Machine-learning estimates, not calculations

Crystal	Method	Work of interfacial separation [J/m²]
P-3m1 Ag2BaS2(10-11)/Pa-3 RuSe2(100) interface	estimated r²SCAN+rVV10	0.6
Pm-3n Mo3Si(111) on Pm-3m LaPb3(111)	estimated r²SCAN+rVV10	2.54
I41md NbAs(001)/Pm-3n W(100) interface	estimated r²SCAN+rVV10	5.89
Pnma MoO3(100)/I-42m Cu2ZnGeS4(001) interface	estimated r²SCAN+rVV10	0.59